ML-r²SCAN with HSE06 band edges gives Ta$_\text{Zn}$ in cubic Sc$_2$ZnS$_4$ (Fd$\bar{3}$m, no. 227) (in the growth that favours it most) (remark: further charges may be stable) a formation energy with Fermi level in mid gap of -0.17 eV.
ML-r²SCAN with HSE06 band edges gives Sr$_\text{Ba}$ in monoclinic ZnBa$_2$O$_3$ (C2/c, no. 15) (in the growth that favours it most) (remark: further charges may be stable) a formation energy with Fermi level in mid gap of 0.09 eV.
ML-r²SCAN with HSE06 band edges predicts that La on Sr's site in Sr2ZnMoO6 (I4/m) (in the growth that favours it most) (remark: further charges may be stable) has a formation energy with Fermi level in mid gap of -1.21 eV.
ML-r²SCAN+rVV10 with HSE06 band edges predicts that K$_\text{i}$ in tetragonal Na$_2$KPS$_4$ (P$\bar{4}$2$_1$c, no. 114) (in the growth that favours it most) (remark: further charges may be stable) has a formation energy with Fermi level in mid gap of 1.67 eV.
ML-r²SCAN with HSE06 band edges gives Rh vacancy in MgCoRhS4 (Imma) (in the growth that favours it most) (remark: further charges may be stable) a formation energy with Fermi level in mid gap of 2.60 eV.
ML-r²SCAN with HSE06 band edges predicts that Y$_\text{Zn}$ in monoclinic ZnCaSi$_2$O$_6$ (C2/c, no. 15) (in the growth that favours it most) (remark: further charges may be stable) has a formation energy with Fermi level in mid gap of 0.35 eV.
ML-r²SCAN with HSE06 band edges predicts that H on Br's site in C9H10BrNO (Cc) (in the growth that favours it most) (remark: further charges may be stable) has a formation energy with Fermi level in mid gap of 1.13 eV.
an ML model of the study of a defect (r²SCAN+rVV10, against HSE06's band edges, with one trapped carrier's self-interaction removed) gives Cl on Se's site in PdSe2O5 (C2/c) (remark: further charges may be stable) a defect's formation energy in mid-gap, under the growth that favours it of 2.06 eV.
an ML model of the study of a defect (r²SCAN+rVV10, against HSE06's band edges) predicts that interstitial Li in InAl7Sb8 (C2) (remark: further charges may be stable) has a defect's formation energy in mid-gap, under the growth that favours it of 0.65 eV.
an ML model of the study of a defect (r²SCAN, against HSE06's band edges, with one trapped carrier's self-interaction removed) predicts that Si$_\text{S}$ in cubic Al$_5$CuS$_8$ (F$\bar{4}$3m, no. 216) (remark: further charges may be stable) has a defect's formation energy in mid-gap, under the growth that favours it of 2.91 eV.
ML-r²SCAN with HSE06 band edges gives C$_\text{Ge}$ in orthorhombic Ba$_2$Ge (Pnma, no. 62) (in the growth that favours it most) (remark: further charges may be stable) a formation energy with Fermi level in mid gap of 2.11 eV.
ML-r²SCAN with HSE06 band edges predicts that Eu$_\text{i}$ in orthorhombic CaEuGe (Pnma, no. 62) (in the growth that favours it most) (remark: further charges may be stable) has a formation energy with Fermi level in mid gap of 2.00 eV.
ML-r²SCAN with HSE06 band edges gives Cl vacancy in C11H11ClO3 (P21) (in the growth that favours it most) (remark: further charges may be stable) a formation energy with Fermi level in mid gap of 1.51 eV.
ML-r²SCAN with HSE06 band edges predicts that H$_\text{i}$ in rhombohedral Ca$_3$As$_2$O$_8$ (R$\bar{3}$m, no. 166) (in the growth that favours it most) (remark: further charges may be stable) has a formation energy with Fermi level in mid gap of 0.92 eV.
an ML model of the study of a defect (r²SCAN, against HSE06's band edges) gives Mg$_\text{Mo}$ in monoclinic Mo$_2$O$_{11}$P$_2$ (P2$_1$/m, no. 11) (remark: further charges may be stable) a defect's formation energy in mid-gap, under the growth that favours it of 5.03 eV.
ML-r²SCAN+rVV10 with HSE06 band edges predicts that Y$_\text{In}$ in monoclinic In$_2$PF$_5$ (C2/c, no. 15) (in the growth that favours it most) (remark: further charges may be stable) has a formation energy with Fermi level in mid gap of 2.34 eV.
an ML model of the study of a defect (r²SCAN, against HSE06's band edges) predicts that V$_\text{O}$ in orthorhombic ScGdO$_3$ (Imma, no. 74) (remark: further charges may be stable) has a defect's formation energy in mid-gap, under the growth that favours it of -0.93 eV.
ML-r²SCAN with HSE06 band edges gives C$_\text{P}$ in tetragonal CdP$_2$ (P4$_3$2$_1$2, no. 96) (in the growth that favours it most) (remark: further charges may be stable) a formation energy with Fermi level in mid gap of 2.15 eV.
ML-r²SCAN with HSE06 band edges predicts that V$_\text{Ba}$ in monoclinic Ba$_2$Te$_3$O$_{10}$ (C2/m, no. 12) (in the growth that favours it most) (remark: further charges may be stable) has a formation energy with Fermi level in mid gap of 2.26 eV.
ML-r²SCAN with HSE06 band edges predicts that As$_\text{P}$ in orthorhombic InBaP (Pnma, no. 62) (in the growth that favours it most) (remark: further charges may be stable) has a formation energy with Fermi level in mid gap of 0.07 eV.
ML-r²SCAN with HSE06 band edges gives Mg on Al's site in Ag2AlBSe4 (I-4) (in the growth that favours it most) (remark: further charges may be stable) a formation energy with Fermi level in mid gap of -0.08 eV.
ML-r²SCAN with HSE06 band edges gives V$_\text{K}$ in monoclinic ReK$_5$O$_6$ (C2/m, no. 12) (in the growth that favours it most) (remark: further charges may be stable) a formation energy with Fermi level in mid gap of 0.67 eV.
an ML model of the study of a defect (r²SCAN, against HSE06's band edges) gives V$_\text{N}$ in hexagonal WN$_2$ (P$\bar{6}$m2, no. 187) (remark: further charges may be stable) a defect's formation energy in mid-gap, under the growth that favours it of 2.64 eV.
ML-r²SCAN with HSE06 band edges gives a vanadium substitutional on Zr in tetragonal ZrO$_2$ (P4$_2$/nmc, no. 137) (in the growth that favours it most) (remark: further charges may be stable) a formation energy with Fermi level in mid gap of 0.87 eV.